{"formula": "hexagonal C2GaV4Y", "sg": "P-6m2, No. 187", "xc": "ML-DFT-r2SCAN", "elastic stiffness C44 [GPa]": 101.8}
{"formula": "orthorhombic CeCuO2Se", "sg": "Cmc21, No. 36", "xc": "ML-DFT-r2SCAN", "elastic stiffness C44 [GPa]": 24.7}
{"formula": "tetragonal NiPt2Sn", "sg": "P4/mmm, No. 123", "xc": "ML-DFT-r2SCAN", "elastic stiffness C44 [GPa]": 88.9}
{"formula": "rhombohedral Co2RhSiTa3V2", "sg": "R-3m, No. 166", "xc": "ML-DFT-r2SCAN", "elastic stiffness C44 [GPa]": 108.5}
{"formula": "K2Li2PaS4", "sg": "C2/m", "xc": "ML-r2SCAN+rVV10", "elastic stiffness C44 [GPa]": 19.6}
{"formula": "Sr4Ca2InSn2Au9", "sg": "Pmc21", "xc": "ML-DFT-r2SCAN", "elastic stiffness C44 [GPa]": 21.4}
{"formula": "Y3In5S12", "sg": "C2/m", "xc": "ML-DFT-r2SCAN", "elastic stiffness C44 [GPa]": 25.5}
{"formula": "YMg3Ga2Pd3", "sg": "I4/mmm", "xc": "ML-DFT-r2SCAN", "elastic stiffness C44 [GPa]": 38.3}
{"formula": "monoclinic AgF7NbO3SnY2", "sg": "P21, No. 4", "xc": "ML-r2SCAN+rVV10", "elastic stiffness C44 [GPa]": 27.1}
{"formula": "SrMgNi2Al", "sg": "I-4m2", "xc": "ML-DFT-r2SCAN", "elastic stiffness C44 [GPa]": 31.3}
{"formula": "orthorhombic CuHfKTe3", "sg": "Cmcm, No. 63", "xc": "ML-r2SCAN+rVV10", "elastic stiffness C44 [GPa]": 9.1}
{"formula": "orthorhombic CuGaNb", "sg": "Imma, No. 74", "xc": "ML-DFT-r2SCAN", "elastic stiffness C44 [GPa]": 110.4}
{"formula": "trigonal Cr2NaO8Sb", "sg": "P-3, No. 147", "xc": "ML-DFT-r2SCAN", "elastic stiffness C44 [GPa]": 21.2}
{"formula": "tetragonal Fe3Lu8Mn", "sg": "P4/mmm, No. 123", "xc": "ML-DFT-r2SCAN", "elastic stiffness C44 [GPa]": 37.9}
{"formula": "orthorhombic Al2Mg6ScSi4", "sg": "Immm, No. 71", "xc": "ML-DFT-r2SCAN", "elastic stiffness C44 [GPa]": 37.5}
{"formula": "orthorhombic Au3MnRu6Zn3", "sg": "Pnma, No. 62", "xc": "ML-DFT-r2SCAN", "elastic stiffness C44 [GPa]": 92.0}
{"formula": "Sr2Ag3ZnGa4", "sg": "P-4m2", "xc": "ML-DFT-r2SCAN", "elastic stiffness C44 [GPa]": 28.2}
{"formula": "tetragonal AuRu2Zr3", "sg": "P4/mmm, No. 123", "xc": "ML-DFT-r2SCAN", "elastic stiffness C44 [GPa]": 52.0}
{"formula": "SrPtSiN", "sg": "P4/nmm", "xc": "ML-DFT-r2SCAN", "elastic stiffness C44 [GPa]": 63.6}
{"formula": "tetragonal DyP3Pt4", "sg": "P4/mmm, No. 123", "xc": "ML-DFT-r2SCAN", "elastic stiffness C44 [GPa]": 34.6}
{"formula": "tetragonal NbRu5Ti4", "sg": "P4/mmm, No. 123", "xc": "ML-DFT-r2SCAN", "elastic stiffness C44 [GPa]": 91.8}
{"formula": "hexagonal Ba2CrNbO6", "sg": "P63/mmc, No. 194", "xc": "ML-r2SCAN+U", "elastic stiffness C44 [GPa]": 87.5}
{"formula": "orthorhombic PdRe3", "sg": "Cmmm, No. 65", "xc": "ML-DFT-r2SCAN", "elastic stiffness C44 [GPa]": 188.9}
{"formula": "Bi2CrO6", "sg": "P42/mnm", "xc": "ML-DFT-r2SCAN", "elastic stiffness C44 [GPa]": 57.8}
{"formula": "tetragonal Fe2InMnSb", "sg": "P4/mmm, No. 123", "xc": "ML-DFT-r2SCAN", "elastic stiffness C44 [GPa]": 41.3}
{"formula": "trigonal Ce3Fe3H10", "sg": "P-3c1, No. 165", "xc": "ML-DFT-r2SCAN", "elastic stiffness C44 [GPa]": 58.0}
{"formula": "tetragonal CsInTe2", "sg": "I-42d, No. 122", "xc": "ML-r2SCAN+rVV10", "elastic stiffness C44 [GPa]": 8.3}
{"formula": "rhombohedral SeSnTe", "sg": "R3m, No. 160", "xc": "ML-r2SCAN+rVV10", "elastic stiffness C44 [GPa]": 9.4}
{"formula": "tetragonal Cu5Fe3GeZn6", "sg": "P-42m, No. 111", "xc": "ML-DFT-r2SCAN", "elastic stiffness C44 [GPa]": 68.0}
{"formula": "monoclinic Hf3N6ScTi2", "sg": "C2/m, No. 12", "xc": "ML-DFT-r2SCAN", "elastic stiffness C44 [GPa]": 197.3}
{"formula": "tetragonal Ni2SbSnTi2", "sg": "I-42d, No. 122", "xc": "ML-DFT-r2SCAN", "elastic stiffness C44 [GPa]": 72.5}
{"formula": "tetragonal Ca6Ga2Ni", "sg": "I4/mcm, No. 140", "xc": "ML-DFT-r2SCAN", "elastic stiffness C44 [GPa]": 20.3}